These calculated values have been blurred a little, so none is exact

Formula; Symmetry; Case; Functional; Remark; Result
alpha-quartz silica; -; oxygen–hafnium defect pair (Oᵢ–Hf_Si); approximate HSE; Hf_Si–O_i(+1) is lower with its parts further apart; (+/2+) defect level above the top of the valence band 0.85 eV
monoclinic HfO2; P21/c; Ca on Hf's site next to Si on Hf's site; approximate HSE; "the host may rearrange around Ca_Hf–Si_Hf(+1); a lower state of Ca_Hf–Si_Hf(+1) may be missing; the host may rearrange around Ca_Hf(0)"; pairing energy for Fermi level at the host's own trapped hole's level (positive means attraction) 1.48 eV
4H-silicon carbide; -; phosphorus–beryllium defect pair (P_Si–Be_Si); approximate HSE; -; pairing energy for Be_Si⁻ + P_Si⁺ ⇌ (Be_Si–P_Si)⁰ (positive means attraction) 0.41 eV